* CsLaS2 in C2/c, (001) surface: ML-DFT-r2SCAN specific surface energy 0.35 J m-2
* Zr5Si3 on SiGe(001): ML-r²SCAN with HSE06 band edges (remark: this method failed a lab check) Schottky barrier height for electrons 0.50 eV
* RbPt3Ga2 in P6/mmm, (30-31) surface: ML-DFT-r2SCAN work function φ 3.54 eV
* HgCd in P63/mmc: ML-DFT-r2SCAN incompressibility 43.8 GPa
* In4 La3 Sn2 in C2/m: ML-DFT-r2SCAN predicted band gap E_g 0.00 eV
* C₁₀H₁₀Cu₂O₁₂ in P2₁/c: ML-DFT-HSE06 high-frequency dielectric constant 2.74
* MgAu(111) on PrSF(001): ML-r²SCAN+rVV10 with HSE06 band edges (remark: this method failed a lab check; 4f levels left out) Schottky barrier height for electrons -0.24 eV
* CrTaO₄ (chromium tantalate) in Pmc2₁: ML-r²SCAN+U+rVV10 ΔH_f -2.81 eV/atom
* CoHf in contact with amorphous SiO₂: ML-DFT-r2SCAN (remark: a learned potential made the glass; this method failed a lab check) metal gate effective work function 3.66 eV
* amorphous Ti76Nb24 oxynitride with 32% N: ML-r²SCAN+rVV10 (remark: a learned potential made the glass) mass density (ρ) 4.41 g/cm3
* B1 Se3 W1 in P3̄m1, vacancy on the Se sublattice: ML-DD-RSH-CAM (remark: further charges may be stable) (+/0) level relative to the valence band maximum 0.28 eV
* a-SiO₂/(Ra,Sr)O_x/a-HfO₂ (Ra:Sr = 75:25 in the interlayer): ML-DFT-r2SCAN (remark: a learned potential made the glass; this method failed a lab check; the HfO2 is largely crystalline) Vth change -1.187 V
* Ag10 Fe3 Pt6 Ta3 Zn8(001) slab in P4/nmm: ML-DFT-r2SCAN specific surface energy 0.93 J m-2
* Al (aluminum) in P6₃/mmc, dilute As solute: ML-DFT-r2SCAN solution energy relative to the elemental solute 0.74 eV
* LaCu2GaIn in P4/nmm: ML-DFT-r2SCAN ω_p 4.77 eV
* Hf2MnO in Cmcm: ML-DFT-r2SCAN ω_p 2.79 eV
* Mg5IrRu4 in P4/mmm: ML-DFT-r2SCAN ω_p 6.12 eV
* Al2 Co1 Se4(0001) slab in R3̄m: ML-r²SCAN+rVV10 specific surface energy 0.12 J m-2
* Tb7BN8 in Cm, B on Tb's site, in the growth that favours it most: ML-r²SCAN with HSE06 band edges (remark: further charges may be stable) formation energy ΔE_f with the Fermi level at the center of the bandgap 2.60 eV
* As1 Ge3 K1 P2 in Pnma: ML-r²SCAN+rVV10 hole mass 0.79 mₑ
* amorphous tantalum silicon oxynitride (Ta₀.₅₉Si₀.₄₁O₁.₂₉₅N₀.₆₆₇): ML-DFT-r2SCAN (remark: a learned potential made the glass) formation energy -2.18 eV/atom
* hexagonal CuAlO₂(101̄0)/Ca₃WO₆(001) heterojunction: ML-r²SCAN+rVV10 with HSE06 band edges valence band discontinuity ΔE_v (positive if higher in the film) 1.71 eV
* Cu4 Ga2 Zn3 in R3̄m: ML-r²SCAN+rVV10 predicted band gap E_g 0.00 eV
* As3 Ga7 Ge1 S4 in Pm, vacancy on the Ge sublattice, in the growth that favours it most: ML-r²SCAN+rVV10 with HSE06 band edges (remark: further charges may be stable) formation energy ΔE_f with the Fermi level at the center of the bandgap 1.88 eV